Estimates for ideal, clean interfaces

{"formula": "Pm-3m scandium trialuminide (100) grown on P63/mmc ruthenium (0001)", "xc": "ML-estimated r2SCAN+rVV10", "separation work [J/m^2]": 4.32}
{"formula": "I-42d CuBSe2 (101) grown on R-3c aluminum fluoride (0001)", "xc": "ML-estimated r2SCAN+rVV10", "separation work [J/m^2]": 0.48}
{"formula": "I4/mcm copper dialuminide (110) grown on Fm-3m platinum (111)", "xc": "ML-estimated r2SCAN+rVV10", "separation work [J/m^2]": 5.03}
{"formula": "P6/mmm NdGa2 (10-11) grown on Pnma strontium carbonate (001)", "xc": "ML-estimated r2SCAN+rVV10", "remark": "this method failed a lab check: work of separation", "separation work [J/m^2]": 0.85}
{"formula": "Fm-3m copper (100) grown on Fm-3m LaMg3 (110)", "xc": "ML-estimated r2SCAN+rVV10", "separation work [J/m^2]": 2.56}
{"formula": "P63/mmc lutetium (0001) grown on I4/mcm dimolybdenum boride (001)", "xc": "ML-estimated r2SCAN+rVV10", "separation work [J/m^2]": 3.83}
{"formula": "Amm2 potassium niobate (010) grown on Pnma lanthanum scandate (001)", "xc": "ML-estimated r2SCAN+rVV10", "separation work [J/m^2]": 2.68}
{"formula": "Fdd2 Ba3P4 (110) grown on I-4 zinc aluminum telluride (100)", "xc": "ML-estimated r2SCAN+rVV10", "separation work [J/m^2]": 0.56}
{"formula": "Fm-3m Pd(111) on I4/mmm Ba4As2O(001)", "xc": "ML-estimated r2SCAN+rVV10", "remark": "this method failed a lab check: work of separation", "separation work [J/m^2]": 1.77}
{"formula": "Fm-3m potassium chloride (110) grown on Pa-3 ruthenium ditelluride (110)", "xc": "ML-estimated r2SCAN+rVV10", "separation work [J/m^2]": 0.51}
{"formula": "Cu3Au (111)/tungsten disilicide (101) (molybdenum disilicide type) stack", "xc": "ML-estimated r2SCAN+rVV10", "remark": "this method has passed no lab check, and failed one on pairs that react", "ideal work of separation (W_sep) [J/m^2]": 3.07}
{"formula": "Im-3m molybdenum (110) grown on P-3m1 Ni2In3 (0001)", "xc": "ML-estimated r2SCAN+rVV10", "separation work [J/m^2]": 3.09}
{"formula": "P-31c Ti3O (10-10) grown on P-31c Ti6O (10-10)", "xc": "ML-estimated r2SCAN+rVV10", "separation work [J/m^2]": 4.95}
{"formula": "P4/mbm V3B2 (100) grown on I4/m digallium pentatelluride (121)", "xc": "ML-estimated r2SCAN+rVV10", "remark": "this method failed a lab check: work of separation", "separation work [J/m^2]": 3.12}
{"formula": "P4/nmm lead fluorobromide (001) grown on P42/m palladium sulfide (001)", "xc": "ML-estimated r2SCAN+rVV10", "separation work [J/m^2]": 0.34}
{"formula": "I4/mcm Zr2Ni (101) grown on P4/mmm CuAu (101)", "xc": "ML-estimated r2SCAN+rVV10", "separation work [J/m^2]": 3.51}
{"formula": "Pbca zinc monoantimonide (100) grown on Pnma SrCaGe (001)", "xc": "ML-estimated r2SCAN+rVV10", "separation work [J/m^2]": 1.05}
{"formula": "I-42d silica (001) grown on Fd-3m yttrium dititanate (100)", "xc": "ML-estimated r2SCAN+rVV10", "separation work [J/m^2]": 2.05}
{"formula": "I-42d silver gallium telluride (110) grown on Fm-3m lead selenide (110)", "xc": "ML-estimated r2SCAN+rVV10", "separation work [J/m^2]": 0.72}
{"formula": "Fm-3m vanadium dihydride (111) grown on P63mc aluminum nitride (0001)B", "xc": "ML-estimated r2SCAN+rVV10", "remark": "this method failed a lab check: work of separation", "separation work [J/m^2]": 3.13}
{"formula": "I4/mmm molybdenum disilicide (110) grown on I-42d CuPN2 (100)", "xc": "ML-estimated r2SCAN+rVV10", "remark": "this method failed a lab check: work of separation", "separation work [J/m^2]": 2.88}
{"formula": "Pm-3m PdCu3 (100) grown on C2/m Ni3Sn4 (100)", "xc": "ML-estimated r2SCAN+rVV10", "separation work [J/m^2]": 2.88}
{"formula": "I4/m Nb5Se4 (110) grown on Pca21 zirconia (110)", "xc": "ML-estimated r2SCAN+rVV10", "remark": "this method failed a lab check: work of separation", "separation work [J/m^2]": 1.2}
{"formula": "Cmce gallium (111) grown on P63/mmc Ta2AlC (0001)", "xc": "ML-estimated r2SCAN+rVV10", "separation work [J/m^2]": 3.99}
{"formula": "Pm-3m Ti3InN (110) grown on Fm-3m lanthanum monotelluride (100)", "xc": "ML-estimated r2SCAN+rVV10", "separation work [J/m^2]": 1.75}
{"formula": "Fd-3m NdPt2 (111) grown on Cmcm BaPd (010)", "xc": "ML-estimated r2SCAN+rVV10", "separation work [J/m^2]": 1.81}
{"formula": "C2/m Pt3Si (11-1) grown on P63/mmc InGaO3 (0001)", "xc": "ML-estimated r2SCAN+rVV10", "remark": "this method failed a lab check: work of separation", "separation work [J/m^2]": 1.5}
{"formula": "Pa-3 palladium diarsenide (110) grown on Pnma SrGd2O4 (001)", "xc": "ML-estimated r2SCAN+rVV10", "remark": "this method failed a lab check: work of separation", "separation work [J/m^2]": 0.81}
{"formula": "Fd-3m ScNi2(100) on Fm-3m Cu(111)", "xc": "ML-estimated r2SCAN+rVV10", "separation work [J/m^2]": 3.49}
{"formula": "R-3m Bi3Se4 (0001) grown on Pm-3m YPd3 (111)", "xc": "ML-estimated r2SCAN+rVV10", "separation work [J/m^2]": 1.78}
{"formula": "Fm-3m niobium carbide (100) grown on I41md niobium phosphide (101)", "xc": "ML-estimated r2SCAN+rVV10", "separation work [J/m^2]": 2.16}
{"formula": "Fd-3m bismuth iridate (110) grown on F-43m zinc sulfide (110)", "xc": "ML-estimated r2SCAN+rVV10", "remark": "this method failed a lab check: work of separation", "separation work [J/m^2]": 0.94}